Output of a DFT surrogate for real and hypothetical materials (not first-principles results)

ML-r2SCAN run on PbBeO₂ in I-42d finished: valence-band separation E_v1 − E_v2 = 0.315 eV
ML-r2SCAN run on AmSb₃O₉ in I4mm, (100) surface finished: mean of the two principal surface stresses (tension positive) = 0.81 N/m
ML-r2SCAN + spin-orbit coupling run on Cs₅Th₂Ag₂SbAs₄ in Fmm2 finished: spin splitting of the conduction band = 0.8 meV
ML-r2SCAN run on CrFe7Be15Si in R3m finished: E(lowest non-FM order) − E(FM) = 12 meV per magnetic atom
ML-r2SCAN run on Sc5MoAl6 in Immm finished: minimum unscreened plasma frequency = 2.05 eV
ML-HSE06 run on Rb₂LiHg₁₀Br₂₃ in C2/m finished: sub-bandgap reflectance = 0.107
ML-r2SCAN run on La4BiNTe in Cmcm finished: minimum unscreened plasma frequency = 1.85 eV
ML-r2SCAN+rVV10 run on Al₂O₃(11−20) (corundum structure) with an In(101) overlayer (remark: this method failed a lab check) finished: metal–substrate work of adhesion W_a (not exceeding 2σ_metal) = 0.59 J m⁻²